Estimates for ideal, clean interfaces

Within estimated r2SCAN+rVV10, a Pt2Te3(0001) [R-3m]/HfMo2(111) [Fd-3m] stack is found to have a work of separation of 2.34 J m⁻².
TiAl(101) on ZrSi(210) (FeB structure) was studied in estimated r2SCAN+rVV10 (remark: this method has passed no lab check, and failed one on pairs that react), where its work of separation equals 3.1 J m⁻².
Pm-3m CoGa(110) on I-42d CuAlS2(101) was studied in estimated r2SCAN+rVV10 (remark: this method failed a lab check: work of separation), where its work of separation equals 1.15 J m⁻².
Within estimated r2SCAN+rVV10, a TiPtSn(110) [F-43m]/CeO2(110) [Fm-3m] stack is found to have a work of separation of 1.87 J m⁻².
Within estimated r2SCAN+rVV10, an Al(100) [Fm-3m]/NdN(100) [Fm-3m] stack (remark: this method failed a lab check: work of separation) is found to have a work of separation of 1.3 J m⁻².
P6/mmm YCo5(0001) on Fm-3m TiN(100) was studied in estimated r2SCAN+rVV10, where its work of separation equals 2.74 J m⁻².
Within estimated r2SCAN+rVV10, Fm-3m Pb(111) on Fm-3m Li2Te(110) (remark: this method failed a lab check: work of separation) is found to have a work of separation of 0.4 J m⁻².
Within estimated r2SCAN+rVV10, a TcP3(100) [Pnma]/ZnSiN2(010) [Pna21] stack is found to have a work of separation of 1.96 J m⁻².